Neither calculated nor measured, every value below is a machine-learned model's estimate of what the named method would find. Some random noise has been added.

The ML-estimated r2SCAN+rVV10 value of the work of separation after relaxation for Ba(110) on N-ended Ti3AlN(001) (antiperovskite structure) with 2.12 ML of B trapped beneath the film (remark: this method has passed no lab check, and failed one on pairs that react) is 2.7 J/m2.
Q: What is the ML-estimated r2SCAN dopant segregation energy for a single Fe interstitial placed at the amorphous AlO1.29N0.14-on-Si(001) interface (remark: an idealized interface; a learned potential made the glass)? A: -0.07 eV.
With ML-estimated r2SCAN, the dopant segregation energy for an interstitial O atom at the interface that SiGe(001) forms with IrSi (remark: an idealized interface) is about -0.8 eV.
We consider a single Sb atom replacing Si at the buried interface of PtGe2-covered Si(001) (remark: an idealized interface), for which the ML-estimated r2SCAN interfacial segregation energy is -0.6 eV.
Estimated pairing energy (isolated neutral defects minus neutral pair, positive if bound) for the 1NN complex of one Ru atom in place of a host Ge atom with substitutional Y on the Ge site in SiGe, ordered as zinc blende (the real alloy is random) (ML-estimated HSE06): 1.2 eV.
As for the Ga_Si substitutional defect at the plane of contact between BaGe and Si(111) (remark: an idealized interface), the bulk-to-interface transfer energy (dopant energy at the best interface site minus that in the semiconductor) with ML-estimated r2SCAN comes out at -1.1 eV.
If ML-estimated r2SCAN is used for a single B interstitial sitting between the VCoSi film and the SiGe(110) surface (remark: an idealized interface), the resulting interfacial segregation energy (energy at the preferred interface site, taking the semiconductor interior as zero) is -4.1 eV.
Note on Ni(001)/Pd-ended delafossite-type PdCoO2(0001) with O at a dose of 2.1e14 cm^-2 between film and substrate (remark: not checked against measurements): relaxed adhesion energy (work per area to split the interface, minimized over which surface keeps the impurity) with ML-estimated r2SCAN is 3.4 J/m².
